Surrogate-model predictions

## 4H-SiC, Re substituting for C with substitutional Te on the Si site as its nearest neighbour
ML-estimated HSE06 results
remark: shallow levels aren't counted
(0/-1) level measured from the valence band maximum: 3.03 eV

## alpha-Al2O3 (R-3c), substitutional C on the Al site with Cu at an interstitial site as its nearest neighbour
surrogate HSE06 results
remark: shallow levels aren't counted
thermodynamic +1/0 level above the valence band: 4.16 eV

## diamond cubic Si (Fd-3m, no. 227), pair made of interstitial vanadium and a substitutional P atom
surrogate HSE06 results
remark: shallow levels aren't counted
(+1/0) defect level above the top of the valence band: 0.82 eV

## alpha-quartz SiO2 (P3221), F_O substitutional defect in the first coordination shell of an extra Cu atom between lattice sites
ML-estimated HSE06 results
remark: shallow levels aren't counted
E(+3/+2) − E_VBM: 0.61 eV

## monoclinic HfO2 (P21/c), Si-on-Hf substitution immediately neighbouring a single Te atom replacing O
estimated HSE06 results
remark: shallow levels aren't counted
transition level for +6/+4 relative to the VBM: 0.86 eV